Approximate values from a learned model for materials that may not exist.

| compound | symmetry | system | method | remark | ε(0/−) − Ev [eV] |
|---|---|---|---|---|---|
| monoclinic Ba4GeI4 | C2/m | substitutional K on the Ba site (K_Ba) | ML-HSE | further charges may be stable | 0.3 |
| tetragonal Mg2SnGeP4 | I-4 | substitutional Al on the Sn site (Al_Sn) | ML-DD-RSH-CAM | further charges may be stable | 0.2 |
| monoclinic MgSe | Cm | substitutional N on the Se site (N_Se) | ML-r2SCAN+rVV10 with HSE06 band edges | further charges may be stable | 0.9 |
| tetragonal AgMgAsO4 | I-4 | substitutional N on the O site (N_O) | ML-DD-RSH-CAM | further charges may be stable | 4.0 |